Surrogate-model predictions

Within surrogate HSE06, the Sn_Al–Ti_Al complex in alpha-Al2O3 (R-3c, no. 167) (remark: shallow levels aren't counted) is found to have a double donor level (2+/+) above Ev of 3.58 eV.
The Ga_As–C_i complex in ZB GaAs was studied in ML-predicted HSE06 (remark: shallow levels aren't counted), where its double acceptor level (-/2-) above Ev equals 1.14 eV.